Rb₃Li₃SnPb₂O₆ (111̄) surface [Cm] by ML-r2SCAN+rVV10 -> valence band maximum below the vacuum level 3.23 eV
(GeO₂)₀.₈₉(TiO₂)₀.₁₁ glass by an ML model of a learned potential -> mass density (ρ) 3.18 g cm⁻³
Cr15O8Br14 [Pc], (10-2) surface by ML-r2SCAN -> valence band maximum below the vacuum level 4.56 eV
TiGe7O16 [P2] by ML-r2SCAN -> static dielectric constant 7.2
Cr(SeO₃)F (010) surface [P2₁/m], from the bulk band edges by ML-r2SCAN -> valence band maximum below the vacuum level 7.17 eV
AuIn3O6 [Ama2] by ML-r2SCAN -> conduction-band effective mass 0.34 m_e
Cs₃KSnO₄ (1̄21) surface [P1̄] by an ML model of the study of adsorption in HSE06 (starting from r2SCAN's structures) -> hybrid-DFT (HSE06) adsorption energy for *H -0.32 eV
LiCuAs [P6₃/m] by ML-r2SCAN -> modulus of elasticity in shear 26.7 GPa
Y2MgNSe2F [P-1], (111) surface by ML-r2SCAN+rVV10 -> surface formation energy 0.80 J/m2
SiO2 [C2221], Pt on Si's site by ML-HSE06 (remark: further charges may be stable) -> acceptor ionization energy (−1/0) 4.25 eV
InGa3N4 [P-43m], O on N's site by ML-r2SCAN with HSE06 band edges (remark: further charges may be stable) -> (0/+1) thermodynamic transition level above the valence band edge 2.13 eV
SrVO₃Br [Pnma] by ML-r2SCAN (remark: without LO-TO splitting) -> maximum zone-center phonon frequency (no LO-TO splitting) 980 cm⁻¹
Fr₅SbTe₄ [P6̄m2] by ML-HSE06 -> predicted energy band gap 1.62 eV
ordered Si₀.₇₅Sn₀.₂₅O₂ (1̄12) surface [P1̄] by ML-r2SCAN -> surface formation energy 1.13 J/m2
AlZrTaO6 [P42nm] by ML-r2SCAN -> conduction-band effective mass 1.54 m_e
InAl₆Sb₇ [P6₃] by ML-r2SCAN+rVV10 -> hole eff. mass 0.44 m_e
amorphous Zn48Ba22Sn21Hf9 oxide by ML-r2SCAN+rVV10 (remark: a learned potential made the glass) -> mass density (ρ) 6.17 g cm⁻³
Rb₂CaVF₆ [Fm3̄m], at 300 K by ML-r2SCAN+U -> isotopically pure lattice thermal conductivity 2.39 W m-1 K-1
NiB₄₈As₈ [Cm] by ML-r2SCAN -> modulus of elasticity in shear 160 GPa
Ta₅Ge₃ [I4/mcm] by ML-r2SCAN -> mean linear CTE at 300 K 7.4 10⁻⁶/K
AuInSe₂ [P4₂/m] by ML-r2SCAN+rVV10 -> conduction-band effective mass 0.63 m_e
RuSb [Pm-3m], (100) surface by ML-PBEsol -> E_vac − EF 4.48 eV
Li₄TiRuO₆ [C2] by ML-r2SCAN -> hole eff. mass 5.2 m_e
Y₀.₅Bi₀.₅Al₀.₇₅Sc₀.₂₅O₃–PbTiO₃ heterointerface, pseudomorphic on LaGaO₃(001) by an ML model of a dielectric-dependent hybrid with spin–orbit coupling (remark: this method failed a lab check) -> conduction band step from Y₀.₅Bi₀.₅Al₀.₇₅Sc₀.₂₅O₃ to PbTiO₃ -1.46 eV
Ge₁₅Sb₉Te₃₄Se₄₂ glass by an ML model of a learned potential -> mass density (ρ) 4.86 g cm⁻³
ML WS₂/graphite by ML-r2SCAN+rVV10 with HSE06 band edges (remark: this method failed a lab check) -> barrier height ΦBn 0.71 eV
a-Al₂Be₂O₅–ML MoS₂ interface by ML-r2SCAN with hybrid band edges (remark: a learned potential made the glass; this method failed a lab check) -> conduction-edge offset (Al₂Be₂O₅ relative to MoS₂) 2.99 eV
amorphous Si43La35Y22 oxide by ML-r2SCAN (remark: a learned potential made the glass) -> predicted Eg (with band tails) 4.52 eV
Lu₂CBr₂ (0001) surface [R3̄m] by ML-r2SCAN+D4 -> surface formation energy 0.09 J/m2
V₂IrRhSe₈ (100) surface [Pmma] by ML-RPBE -> COOH adsorption energy (RPBE) -0.01 eV
Cr3Rh4Ir [I4/mmm] by ML-r2SCAN -> enthalpy of formation -0.15 eV per atom
monolayer ZrSe2 on TiS2 by ML-r2SCAN+rVV10 with HSE06 band edges (remark: this method failed a lab check) -> barrier height ΦBn 0.88 eV